- RbW2O6F (C2): ML-DFT (r2SCAN) effective electron mass in the c direction 1.02 m_e
- Fe6CuGe (P4/mmm): ML-DFT (r2SCAN) vibrational Helmholtz energy A_vib at 298 K -4 meV atom⁻¹
- Mg2ZrCu7O7 (P1): ML-DFT (r2SCAN) μ_0M_s 0.006 T
- Cr2YZrS6 (P2_1/c): ML-DFT (r2SCAN) spin polarization P of the electric current 98 %
- TiSc2Si2 (P4/mbm): ML-DFT (r2SCAN) largest principal value of ω_p 2.15 eV
- Pt8Cu2Au (C2/m): ML-DFT (r2SCAN) density ρ 19.1 g/cm3
- La2Hf2O5Te2 (I4/mmm): ML-DFT (r2SCAN) ν of the strongest IR band 390 cm⁻¹
- BeAsP (R3m): ML-r2SCAN+rVV10 electron DOS effective mass 0.90 m_e